Estimates, from a fitted model

# ML-estimated formation enthalpy [eV/atom]; ML-estimated Debye temperature [K]; ML-estimated bulk modulus K [GPa]; ML-estimated volume per atom [Å³]; ML-estimated hardness [gigapascals]
Cl4Gd2Se = -2.49 224 49.1 24 1.61
intermetallic Al0.02Pb0.98 = -0.02 101 41.9 30 0.271
cesium tungsten nitride Cs3WN3 = -0.53 151 28.4 26 2.23
Te5Mo2 = -0.23 175 36.4 26 2.07
ZrCu4Mo4O16 = -1.85 338 80 13.1 5.1
O4Se = -0.20 194 10.4 16.2 1.51
Ni0.3Au0.7 = 0.03 212 173 15.1 2.18
Ba6Sc2C3O15 = -2.98 340 82 15.1 4.73
SnSe3 = -0.36 182 27.1 26 1.11
Bi2S0.2Te2.8 = -0.17 161 36.0 33 0.97
BrCsF4K2 = -2.42 199 21.6 22 0.82
NdO0.9S0.1F = -4.10 381 123 15.2 5.5
CeAs2 = -1.14 275 73 23 4.60
barium tin telluride BaSnTe3 = -0.94 146 26.0 36 1.29
thallium gold fluoride TlAuF4 (C2/c, no. 15) = -1.46 151 32.9 16.4 1.43
hafnium hydride HfH4 = -0.32 467 102 7.5 5.7
H9NO3 = -0.85 388 16.9 7.8 0.84
Rb3Gd2Pd7 = -0.44 172 53 23 2.23
sodium vanadium chromium oxide Na2VCrO5 = -2.37 473 72 12.4 5.4
holmium iodide HoI2 = -1.45 133 21.4 36 1.05
intermetallic Al4Mg (P63/mmc, no. 194) = -0.02 399 64 18.1 1.48
AgCl2H = -0.65 145 20.4 20 0.359
rubidium sodium lanthanum bromide Rb2NaLaBr6 = -2.12 143 14.8 37 0.51
Ba6Ge8C = -0.54 203 36.5 30 2.54